Surrogate-model predictions

At the ML-estimated r2SCAN+rVV10 level, Zr5Te4(100) deposited on AlInN2(100) [wurtzite (11-20)] (remark: this method failed a lab check: work of separation) shows a W_sep of 0.7 J/m².
At the ML-estimated r2SCAN+rVV10 level, dicesium trisulfide (010) deposited on barium tungstate (112) shows a W_sep of 0.5 J/m².
According to ML-estimated r2SCAN+rVV10, Pm-3m ScAl3(110) on P-43m Cu3TaTe4(100) (remark: this method failed a lab check: work of separation) has a W_sep of 1.2 J/m².
At the ML-estimated r2SCAN+rVV10 level, PtSn(10-11) deposited on magnesium germanium arsenide (001) (remark: this method failed a lab check: work of separation) shows a W_sep of 1.9 J/m².
At the ML-estimated r2SCAN+rVV10 level, R-3m PdCoO2(01-12) on Cmcm SrSn(001) shows a W_sep of 1.5 J/m².
According to ML-estimated r2SCAN+rVV10, Y2BiO2(001) deposited on Ba2HfS4(101) (remark: this method failed a lab check: work of separation) has a W_sep of 1.5 J/m².
According to ML-estimated r2SCAN+rVV10, Ba2OTe(001) deposited on rhombohedral germanium telluride (11-20) has a W_sep of 0.4 J/m².
At the ML-estimated r2SCAN+rVV10 level, strontium cyanamide (01-12) deposited on SrTiN2(001) shows a W_sep of 0.6 J/m².
According to ML-estimated r2SCAN+rVV10, Pm-3m ScPt3(100) on F-43m ZnSe(100) (remark: this method failed a lab check: work of separation) has a W_sep of 2.1 J/m².
According to ML-estimated r2SCAN+rVV10, scandium dodecaboride (110) deposited on Cu6Sn5(001) has a W_sep of 2.4 J/m².
At the ML-estimated r2SCAN+rVV10 level, TiGa3(001) deposited on yttrium antimonide (100) shows a W_sep of 1.6 J/m².
According to ML-estimated r2SCAN+rVV10, MgAu(100) deposited on TiIr3(100) has a W_sep of 3.5 J/m².
At the ML-estimated r2SCAN+rVV10 level, aluminum(110) deposited on niobium ditelluride (20-1) shows a W_sep of 0.7 J/m².
At the ML-estimated r2SCAN+rVV10 level, Pm-3m HoTl(110) on Fdd2 Ba3P4(100) (remark: this method failed a lab check: work of separation) shows a W_sep of 1.3 J/m².
According to ML-estimated r2SCAN+rVV10, Fm-3m VN(100) on Pnma Cr3C(001) has a W_sep of 4 J/m².
At the ML-estimated r2SCAN+rVV10 level, Pm-3m Ti3AlC(111) on P6/mmm YCu5(0001) shows a W_sep of 4.1 J/m².